Predictions of a model fitted to DFT for possibly hypothetical materials (not simulated directly).

ML-HSE06 + SOC run on junction between ZnCdSe (Zn fraction 0.6875) and In0.1875Ga0.8125As0.3125P0.6875, coherently strained to (001)-oriented Zn0.75Cd0.25Se (remark: this method failed a lab check) finished: valence-band offset (first layer minus the second layer) = -0.65 eV
ML-DFT (r2SCAN) run on Nb2Ag3(001) surface in #139 finished: adsorption energy E_ads of C at the r2SCAN level = 3.92 eV